Machine-learning estimates, not calculations

compound  space group  case  theory  remark  result
4H-SiC  P63mc  As on C's site next to interstitial C  ML-predicted HSE06  shallow levels aren't counted  (0/−) CTL below the CBM 0.82 eV
molybdenite (molybdenum disulfide)  P6_3/mmc  Br_S–Vac_S pair  ML-HSE06  shallow levels aren't counted  (0/−) CTL below the CBM 0.39 eV
silicon-I  -  Fe_i–Mn_i pair  ML-predicted HSE06  shallow levels aren't counted  (+/0) CTL below the CBM 0.12 eV
alpha-quartz SiO2  P3221  Fe on Si's site next to Ga on Si's site  ML-predicted HSE06  shallow levels aren't counted  (+/0) CTL below the CBM 7.26 eV